These calculated values have been blurred a little, so none is exact.

The predicted migration energy in the (0 0 1) plane for migration of the Be interstitial in SnO (#129, tetragonal, 2+ charge state), using approximate r²SCAN, is 1.0 eV.
The approximate r²SCAN number for the [0 0 1] migration barrier of Ni migration by the interstitial mechanism in ZrSiO4 (I41/amd, zircon-type, charge +2, unpaired electrons: 2) is about 0.88 eV.
In approximate r²SCAN, the migration energy in the (0 0 1) plane associated with migration of the Pd interstitial in GaN (#186, wurtzite, 2+ charge state, unpaired electrons: 2) (remark: If the spin changes on the way, to 0 unpaired electrons, the barrier in r2SCAN could be as low as 0.41 eV; If the spin changes on the way, to 0 unpaired electrons, the barrier in HSE06 could be as low as 0.44 eV) is about 0.8 eV.
If approximate r²SCAN is used for migration of the Al interstitial in ZnTe (#216, zinc-blende, 3+ charge state) (remark: In r2SCAN a form with the displaced host atom further from the guest, or the host further rearranged, lies up to 0.5 eV below the lowest compact form), the resulting ΔE$_m$ for 3D migration is about 0.6 eV.
For a system consisting of vacancy-mediated Ru diffusion on the Ti sublattice in TiSi$_2$ (#70, C54), the approximate r²SCAN [0 1 1] migration barrier is 4.04 eV.
The migration energy in the (0 0 1) plane that approximate HSE06 assigns to migration of the O interstitial in BN (#194, hexagonal, 2- charge state) is 0.07 eV.
Within approximate HSE06, the ΔE$_m$ for 3D migration for migration of the Cu interstitial in AlLaO$_3$ (#167, rhombohedral, 2+ charge state, unpaired electrons: 1) comes to about 1.7 eV.
The migration energy in the (0 0 1) plane obtained with approximate r²SCAN for migration of the Si interstitial in WSe$_2$ (#194, bulk 2H, 2+ charge state) is 1.75 eV.
Here the [0 1 0] migration barrier for Na migration by the interstitial mechanism in InGaZnO4 (P2/m, ordered crystalline, charge +1) is given by approximate HSE06 as 0.74 eV.
We consider Ta migration by the vacancy mechanism in TiO2 (I41/amd, anatase, on Ti's site, paired with a vacancy of Ti, charge -3) (remark: The r2SCAN search in 96 sites also met a path whose top is at only about 2.3 eV), for which the approximate HSE06 [1 0 0] migration barrier is about 2.65 eV.
If you need the ΔE$_m$ for 3D migration for La migration by the vacancy mechanism in TiO2 (P42/mnm, rutile, on Ti's site, paired with a vacancy of Ti, charge -5) (remark: The guest and the vacancy have formal charges of one sign, so they may repel, and be kept together only by the definition), approximate r²SCAN gives about 1.61 eV.
We consider migration of the W interstitial in TiO$_2$ (#141, anatase, 4+ charge state), for which the approximate r²SCAN ΔE$_m$ for 3D migration is about 1.91 eV.
If approximate r²SCAN is used for migration of the Ar interstitial in YOF (#166, rhombohedral, neutral charge state), the resulting migration energy in the (0 0 1) plane is about 0.92 eV.
Within approximate HSE06, the [0 0 1] migration barrier for Pd migration by the interstitial mechanism in GeO2 (P42/mnm, rutile, charge +2) comes to 1.02 eV.
Checked the approximate r²SCAN ΔE$_m$ for 3D migration for vacancy-mediated S diffusion on the Se sublattice in ZnSe (#216, zinc-blende, neutral charge state) and got about 2.29 eV.
The approximate r²SCAN data give the ΔE$_m$ for 3D migration for C migration by the vacancy mechanism in TiO2 (P42/mnm, rutile, on O's site, paired with a vacancy of O, charge 0) (remark: The test that the top is a first-order saddle didn't settle) as 1.69 eV.
